# ML estimates for possibly hypothetical materials

With ML-r²SCAN+U, we obtain for Si₉Ge₆O₂₅ (Pc, no. 7) an E_f of -2.50 eV/atom.
Calculations on NpIn₂HgCl₆ (R3, no. 146) with ML-r²SCAN+rVV10 yield a hole eff. mass of 2.91 m0.